However they are worded, all statements below give machine-learned estimates of the named method's results, not calculations or measurements. Some random noise has been added.

Within ML-r2SCAN+rVV10, the interfacial work of separation for the In(101)/caesium chloride-type RuSi(110) interface with 2.8e14 atoms/cm² of N (remark: this method has passed no lab check, and failed one on pairs that react) comes to 1.6 J/m2.
System: the Sc(0001)/CrB-type VB(111) boundary decorated with C at 3.4 atoms per nm² (remark: not checked against measurements); functional: ML-r2SCAN; relaxed separation work (lower of the values for leaving the impurity on the film or on the substrate): about 3.3 J/m2.
For Sn(100) on W-ended CuAl2-type W2B(001) with N impurities at 7.6e14 cm⁻² trapped beneath the film (remark: this method has passed no lab check, and failed one on pairs that react), the impurity-modified work of separation expected from ML-r2SCAN+rVV10 is about 1.3 J/m².
The ML-HSE06 prediction for the neutral complex binding energy of the Li-on-Ge substitution with Zn at a site normally held by Ge as its nearest neighbour in GeO2 (P3121) is about 3.5 eV.
Evaluating the separation energy per unit area (after relaxation, impurity kept on the side that minimizes the energy) for Pd(001) bonded to CdF2(111) (fluorite structure) with C at a dose of 8.8e14 cm^-2 in between (remark: not checked against measurements) with ML-r2SCAN gives 0.41 J/m2.
In this work, the segregation energy (dopant energy at the best interface site minus that inside the semiconductor) for the Ta_i defect located at the Si(001)/NbB boundary (remark: an idealized interface) at the ML-r2SCAN level is about -3.3 eV.
For reference, the ML-r2SCAN relaxed interfacial work of separation for Ir(111) in contact with Nb2O5(110) (B-type pentoxide structure) across an interface containing 9.5 Cl atoms per square nanometre (remark: not checked against measurements) is about 0.3 J/m².
